Learned estimates of DFT results for known or invented materials (not first-principles results)

crystalline MgNb on amorphous Al2O3
functional: ML-r²SCAN
remark: a learned potential made the glass; this method failed a lab check
effective workfunction Φ_eff: 3.5 eV

largely disordered ReTl in contact with a-ZrO2
functional: ML-r²SCAN
remark: a learned potential made the glass; this method failed a lab check
effective workfunction Φ_eff: 4.0 eV

Pd3In in contact with a-HfO2
functional: ML-r²SCAN
remark: a learned potential made the glass; this method failed a lab check
effective workfunction Φ_eff: 4.6 eV

largely disordered Sc3Ni in contact with a-ZrO2
functional: ML-r²SCAN
remark: a learned potential made the glass; this method failed a lab check
effective workfunction Φ_eff: 3.5 eV